Estimates, from a fitted model

Table. ML-estimated band gap E_g [eV].
AgAl₀.₉₆Ga₀.₀₄Te₂ is 2.2
SnEu₂Rb₃Br₁₃ is 2.1
InGaZnS₄ is 3.2
PbZr₀.₁Ti₀.₉O₃ is 3.7
Cs₃Nb₂AsSe₇.₇S₃.₃ is 1.5
As2GeRu0.04Zn0.96 (space group I-42d) is 1.1
CuVSc₂Se₆ is 0.37
Fe₁₉K₅O₃₁ (space group No. 15) is 2.0
Ba0.95Cd0.05F2 is 9.6
MoEr₃S₇ is 1.3
SrMgBi2O5 is 3.0
Ag₀.₀₀₈Tl₀.₀₉₂HfSe₂ is 1.0
Cu₃Ce₂KSe₅ is 1.3
RuSi₀.₆₆Ge₀.₃₄ is 0.25
In₀.₀₉Al₀.₉₁Sb is 1.6
RbDyZnS3 (space group Cmcm) is 3.3